Properties predicted by machine learning (not calculations):

1. Sc₄Ga₂MoRu [No. 225]: ML-r²SCAN interband ε2 at 5 eV 9.2